a-Ta0.57Si0.43O2.29 by ML-r²SCAN+rVV10 (remark: a learned potential made the glass) => per-atom formation energy -2.99 eV/atom
a-Ti0.56Si0.32Nb0.12O2.06 by ML-r²SCAN+rVV10 (remark: a learned potential made the glass) => per-atom formation energy -3.11 eV/atom